Estimated by a model fitted to DFT

| Compound | Method | Remark | Work of separation (WoS) [J/m²] |
|---|---|---|---|
| Cmcm BaZnOS(011) covered by P4/nmm HfSiS(001) | estimated r2SCAN+rVV10 | this method failed a lab check: work of separation | 0.39 |
| Pbcn V2C(110) on P63/mmc V2AlC(0001) | estimated r2SCAN+rVV10 | - | 4.89 |
| Pm-3m Ca3SnO(110) covered by I-42d CuInSe2(110) | estimated r2SCAN+rVV10 | - | 1.38 |
| P-3m1 BaMg2Bi2(0001) covered by P63mc CdSe(10-10) | estimated r2SCAN+rVV10 | - | 0.71 |
| R-3m Sb(01-15) covered by P4/mmm TiAlN2(001) [rock salt (100)] | estimated r2SCAN+rVV10 | - | 1.21 |
| Im-3m Li(111) on R-3m PtCoO2(0001) | estimated r2SCAN+rVV10 | - | 5.39 |
| Fm-3m NaI(100) covered by Fm-3m SrSe(100) | estimated r2SCAN+rVV10 | - | 0.62 |
| Pnma TiSi(110) covered by Pm-3n Nb3Pt(100) | estimated r2SCAN+rVV10 | - | 3.96 |
| I4/mmm Ba4Sb2O(101) covered by Fm-3m CeO2(110) | estimated r2SCAN+rVV10 | - | 0.98 |
| Fm-3m K2Pt(111) covered by P63/mmc InSe(0001) | estimated r2SCAN+rVV10 | - | 0.3 |
| Fm-3m GeTe(100) covered by C2/c Ba2ZnO3(001) | estimated r2SCAN+rVV10 | - | 1.03 |
| P4/mmm NbRu(101) covered by P63/mmc Ti2AlN(10-10) | estimated r2SCAN+rVV10 | - | 3.07 |